Estimates for ideal, clean interfaces

According to ML-predicted r2SCAN+rVV10, a magnesium(0001)/titanium trisulfide (001) stack (remark: this method failed a lab check: work of separation) has an interfacial work of separation of 1.01 J m⁻².
According to ML-predicted r2SCAN+rVV10, Cmc21 Bi2SiO5(100) on P63mc ZnO(10-10) has an interfacial work of separation of 1.29 J m⁻².
According to ML-predicted r2SCAN+rVV10, a CoGa3(111)/hexagonal cadmium selenide (0001)A stack (remark: this method failed a lab check: work of separation) has an interfacial work of separation of 1.25 J m⁻².
At the ML-predicted r2SCAN+rVV10 level, I4/mmm Gd2BiO2(101) on Pm-3m TiRu(110) shows an interfacial work of separation of 2.36 J m⁻².
At the ML-predicted r2SCAN+rVV10 level, a cubic copper(I) iodide (111)A/molybdenum diselenide (0001) stack shows an interfacial work of separation of 0.23 J m⁻².
At the ML-predicted r2SCAN+rVV10 level, a Co2MnGa(111)/Pd7Se4(010) stack shows an interfacial work of separation of 3.4 J m⁻².
At the ML-predicted r2SCAN+rVV10 level, a chromium dioxide (101)/CuAu(101) stack shows an interfacial work of separation of 1.6 J m⁻².
According to ML-predicted r2SCAN+rVV10, a LaMg3(111)/molybdenum(100) stack has an interfacial work of separation of 2.97 J m⁻².
According to ML-predicted r2SCAN+rVV10, Pm-3m TlBr(100) on P-4m2 Si3Ge(112) [diamond structure (110)] has an interfacial work of separation of 0.36 J m⁻².
At the ML-predicted r2SCAN+rVV10 level, P6222 NbGe2(0001) on R-3m PtCoO2(0001) shows an interfacial work of separation of 5.66 J m⁻².
According to ML-predicted r2SCAN+rVV10, a Sb2TeSe2(0001)/arsenic telluride (001) stack has an interfacial work of separation of 0.28 J m⁻².
At the ML-predicted r2SCAN+rVV10 level, a barium tungstate (001)/CZTSe(100) stack shows an interfacial work of separation of 0.31 J m⁻².
At the ML-predicted r2SCAN+rVV10 level, a gold(111)/copper aluminum disulfide (103) stack (remark: this method failed a lab check: work of separation) shows an interfacial work of separation of 1.1 J m⁻².
At the ML-predicted r2SCAN+rVV10 level, the magnesium fluoride (101)–potassium(110) interface (remark: this method failed a lab check: a work of adhesion's change between two substrates) shows an interfacial work of separation of 0.35 J m⁻².
According to ML-predicted r2SCAN+rVV10, a Cr5B3(001)/germanium selenide (001) stack (remark: this method failed a lab check: work of separation) has an interfacial work of separation of 3.57 J m⁻².
According to ML-predicted r2SCAN+rVV10, P63/mmc Ti(10-10) on Pbcn FeAl3Si2(110) has an interfacial work of separation of 3.97 J m⁻².
According to ML-predicted r2SCAN+rVV10, a cobalt chromite (110)/magnesium aluminate (110) stack has an interfacial work of separation of 4.65 J m⁻².
At the ML-predicted r2SCAN+rVV10 level, a RuIn3(001)/Zn3Mo2O9(101) stack shows an interfacial work of separation of 0.98 J m⁻².
At the ML-predicted r2SCAN+rVV10 level, a cadmium bromide (0001) [4H polytype]/hexagonal zinc sulfide (0001)A stack shows an interfacial work of separation of 0.16 J m⁻².
According to ML-predicted r2SCAN+rVV10, a SiC2N4(110)/yttrium platinum antimonide (110) stack has an interfacial work of separation of 0.71 J m⁻².
At the ML-predicted r2SCAN+rVV10 level, a Hf5Si3(10-10)/digallium pentatelluride (101) stack (remark: this method failed a lab check: work of separation) shows an interfacial work of separation of 2.73 J m⁻².
At the ML-predicted r2SCAN+rVV10 level, an YAg(100)/scandium dodecaboride (110) stack shows an interfacial work of separation of 4.3 J m⁻².
According to ML-predicted r2SCAN+rVV10, a Cu3Al(100)/iridium(110) stack has an interfacial work of separation of 4.53 J m⁻².
According to ML-predicted r2SCAN+rVV10, Pnma SrNbO3(100) on Pm-3m NbO(110) has an interfacial work of separation of 2.62 J m⁻².
At the ML-predicted r2SCAN+rVV10 level, P63/mmc Tb(0001) on Im-3m Li(110) shows an interfacial work of separation of 1.46 J m⁻².
According to ML-predicted r2SCAN+rVV10, R-3m PdCoO2(01-12) on Pm-3n V3Sb(110) has an interfacial work of separation of 4.05 J m⁻².
At the ML-predicted r2SCAN+rVV10 level, a TiRu(110)/Ti3InN(100) stack shows an interfacial work of separation of 4.04 J m⁻².
At the ML-predicted r2SCAN+rVV10 level, a rubidium tetrafluoroaluminate (001)/Cs2Se3(010) stack shows an interfacial work of separation of 0.24 J m⁻².
At the ML-predicted r2SCAN+rVV10 level, a Pm(0001)/scandium dodecaboride (100) stack shows an interfacial work of separation of 3.51 J m⁻².
According to ML-predicted r2SCAN+rVV10, P63/mmc Cr2AlC(0001) on R-3m PdCoO2(0001) has an interfacial work of separation of 6.71 J m⁻².
At the ML-predicted r2SCAN+rVV10 level, a cadmium bromide (0001) [4H polytype]/Zr2N2S(0001) stack shows an interfacial work of separation of 0.25 J m⁻².
At the ML-predicted r2SCAN+rVV10 level, a titanium disilicide (001) [Cmcm]/VNi3(101) stack shows an interfacial work of separation of 4.6 J m⁻².